| Formula | Symmetry | Theory | Bulk-to-shear modulus ratio |
|---|---|---|---|
| monoclinic ZrRhFeS$_{4}$ | No. 8 | ML-DFT (r2SCAN) | 2.21 |
| orthorhombic CaScNi$_{2}$Si$_{4}$ | No. 38 | ML-DFT (r2SCAN) | 1.89 |
| Sc4ZnRh2Cu | P4bm | ML-DFT (r2SCAN) | 2.47 |
| tetragonal Hf$_{2}$TiRh | No. 123 | ML-DFT (r2SCAN) | 2.45 |
| hexagonal Y$_{3}$CuGa$_{5}$ | No. 189 | ML-DFT (r2SCAN) | 1.55 |
| rhombohedral MnZn$_{3}$Ag$_{6}$Ru$_{2}$ | No. 166 | ML-DFT (r2SCAN) | 3.19 |
| tetragonal MnNi$_{2}$Rh | No. 123 | ML-DFT (r2SCAN) | 2.15 |
| tetragonal InHg$_{2}$Cl$_{5}$ | No. 140 | ML-r2SCAN+rVV10 | 2.15 |
| triclinic TbSc$_{5}$V$_{3}$Ge$_{6}$MoRu$_{2}$ | No. 2 | ML-DFT (r2SCAN) | 1.67 |
| orthorhombic BaCa$_{5}$Mg$_{5}$Zn$_{2}$In$_{2}$ | No. 71 | ML-DFT (r2SCAN) | 1.62 |
| hexagonal Sc$_{4}$GeTi$_{2}$S | No. 187 | ML-DFT (r2SCAN) | 1.74 |
| monoclinic Sr$_{4}$La$_{6}$Ga$_{7}$Ir$_{2}$ | No. 12 | ML-DFT (r2SCAN) | 1.97 |
| triclinic Nb$_{2}$SeS$_{2}$ | No. 1 | ML-r2SCAN+rVV10 | 1.62 |
| tetragonal CuS$_{5}$ | No. 123 | ML-DFT (r2SCAN) | 2.05 |
| tetragonal MgTiCuIn | No. 99 | ML-DFT (r2SCAN) | 1.78 |
| tetragonal Gd$_{5}$Ta$_{4}$Ti$_{15}$V$_{16}$ | No. 123 | ML-DFT (r2SCAN) | 2.64 |
| Ta6MnMo2 | C2/m | ML-DFT (r2SCAN) | 2.56 |
| LaYRhCu | Amm2 | ML-DFT (r2SCAN) | 3.37 |
| hexagonal BiCu$_{2}$Te$_{2}$ | No. 194 | ML-DFT (r2SCAN) | 3.07 |
| orthorhombic Ca$_{2}$SnPF$_{3}$ | No. 59 | ML-DFT (r2SCAN) | 2.00 |
| La2Au2Ag3 | C2/m | ML-DFT (r2SCAN) | 3.41 |
| cubic TaRuIrGa | No. 216 | ML-DFT (r2SCAN) | 3.56 |
| Mg2MoGa3 | Cmcm | ML-DFT (r2SCAN) | 1.58 |
| tetragonal Sc$_{3}$SiN | No. 127 | ML-DFT (r2SCAN) | 1.48 |